Surrogate-model predictions

| crystal | method | remark | interfacial work of separation [J/m^2] |
|---|---|---|---|
| film of trigonal Sb2Te (0001) on trigonal SrMg2Bi2 (10-11) | estimated r2SCAN+rVV10 | this method failed a lab check: work of separation | 0.33 |
| Fm-3m TiN(100) on Cmc21 BaZnF4(010) | estimated r2SCAN+rVV10 | this method failed a lab check: work of separation | 0.57 |
| film of rhombohedral NiCl2 (0001) on cubic C (100) | estimated r2SCAN+rVV10 | - | 0.66 |
| Ag (001)/Co2Si-type Ni2Si (101) interface | estimated r2SCAN+rVV10 | this method has passed no lab check, and failed one on pairs that react | 2.54 |
| Fm-3m Th(110) on P6/mmm ScB2(10-11) | estimated r2SCAN+rVV10 | - | 2.7 |
| film of monoclinic CoGe (001) on cubic Ca (110) | estimated r2SCAN+rVV10 | - | 2.47 |
| film of orthorhombic CaBr2 (010) on tetragonal Sr4P2O (001) | estimated r2SCAN+rVV10 | - | 0.39 |
| film of tetragonal Ta5Ge3 (110) on tetragonal V3S (101) | estimated r2SCAN+rVV10 | - | 4.06 |
| film of monoclinic CuAl (001) on orthorhombic LaLuO3 (100) | estimated r2SCAN+rVV10 | this method failed a lab check: work of separation | 1.5 |
| film of cubic Pd (100) on tetragonal TiGa3 (001) | estimated r2SCAN+rVV10 | - | 4.22 |
| C2/m Ta2Te3(20-1) on Fm-3m Ir2P(111) | estimated r2SCAN+rVV10 | - | 1.1 |
| Fm-3m AcH2(111) on P42/mnm Ti2N(110) | estimated r2SCAN+rVV10 | - | 2.02 |
| film of cubic Cu (111) on tetragonal CdZnTe2 (100) [zincblende (110)] | estimated r2SCAN+rVV10 | this method failed a lab check: work of separation | 1.17 |
| film of cubic ErMg (111) on cubic ScB12 (111) | estimated r2SCAN+rVV10 | - | 4.76 |
| film of TaN (11-20) [P-62m] on cubic AlSb (110) | estimated r2SCAN+rVV10 | this method failed a lab check: work of separation | 1.09 |
| Pd (001)/TiSi-terminated Mn5Si3-type Ti5Si3 (0001) interface | estimated r2SCAN+rVV10 | this method has passed no lab check, and failed one on pairs that react | 4.39 |
| film of cubic PaAs (100) on cubic RhSi (100) | estimated r2SCAN+rVV10 | - | 2.35 |
| Zn (0001)/rock salt-type BaO (001) interface | estimated r2SCAN+rVV10 | this method failed a lab check: a work of adhesion's change between two substrates | 0.82 |
| film of cubic LiTl (100) on orthorhombic Sr3GeO (010) | estimated r2SCAN+rVV10 | this method failed a lab check: work of separation | 0.92 |
| film of rhombohedral Ni3Se2 (10-11) on cubic TbAs (100) | estimated r2SCAN+rVV10 | - | 1.4 |
| film of tetragonal SrNb4O6 (001) on rhombohedral Ba3V2O8 (0001) | estimated r2SCAN+rVV10 | this method failed a lab check: work of separation | 0.82 |
| film of cubic NbC (100) on cubic TbMg (100) | estimated r2SCAN+rVV10 | - | 2.44 |
| film of tetragonal W2B (211) on trigonal SrSb2O6 (11-20) | estimated r2SCAN+rVV10 | this method failed a lab check: work of separation | 3.17 |
| film of cubic TiTc (100) on cubic ScPt (110) | estimated r2SCAN+rVV10 | - | 3.51 |
| film of trigonal HfTe2 (0001) on tetragonal TaAs (103) | estimated r2SCAN+rVV10 | - | 0.39 |
| P212121 GeF2(100) on P21/c TaON(100) | estimated r2SCAN+rVV10 | - | 0.84 |
| Sr (001)/CuAl2-type Ni2B (101) interface | estimated r2SCAN+rVV10 | this method has passed no lab check, and failed one on pairs that react | 2.34 |
| film of tetragonal Mo2N (100) on cubic HoHg (100) | estimated r2SCAN+rVV10 | - | 3.14 |
| film of hexagonal PtSb (10-10) on hexagonal MoC (10-10) | estimated r2SCAN+rVV10 | - | 1.94 |
| P42/mnm IrO2(100) on Fm-3m Pt(110) | estimated r2SCAN+rVV10 | - | 2.54 |
| film of tetragonal MoSi2 (001) on cubic YZn (100) | estimated r2SCAN+rVV10 | - | 3.68 |
| Fm-3m DyH2(111) on P4/mmm TiAl(101) | estimated r2SCAN+rVV10 | - | 1.99 |